crystal  space group  case  theory  defect formation enthalpy ΔHf [eV]
CrMo2O9  P4/ncc  neutral Mo vacancy, Mo-rich  ML-r2SCAN meta-GGA  11.3
orthorhombic Cl8Fr5ISe4U2  Immm, No. 71  neutral chlorine vacancy defect (Vac_Cl), Cl-rich chemical potentials  ML-r2SCAN+rVV10  3.4
ZnIn4As4Se  R3m  neutral Se vacancy, Se-rich  ML-r2SCAN+rVV10  3.1
tetragonal Ag12Sc3Sn  P4/mmm, No. 123  neutral silver vacancy defect (Vac_Ag), Ag-rich chemical potentials  ML-r2SCAN meta-GGA  0.7
SrSc2ZrS6  C2/m  neutral S vacancy, S-rich  ML-r2SCAN+rVV10  4.4
In3Ir  Pm-3n  neutral In vacancy, In-rich  ML-r2SCAN meta-GGA  1.1
orthorhombic IrO3Sr  Cmcm, No. 63  neutral oxygen vacancy defect (Vac_O), O-rich chemical potentials  ML-r2SCAN meta-GGA  3.6
cubic C8NbTi7  Fm-3m, No. 225  neutral carbon vacancy defect (Vac_C), C-rich chemical potentials  ML-r2SCAN meta-GGA  0.5